At the ML-r2SCAN+rVV10 level, La3RhBi (Pm-3m) shows an average interband contribution to Im(ε) in the 800–2500 nm range of 24.8.

According to ML-r²SCAN, Cu19In16Zn2Y3 (Fm-3m, #225) has an average interband contribution to Im(ε) in the 800–2500 nm range of 52.1.